Values estimated by a neural network for possibly hypothetical materials (not simulated directly)

Calculations on Ti4InC2S [P-6m2] with ML-r²SCAN yield an estimated energy gap of 0.00 eV.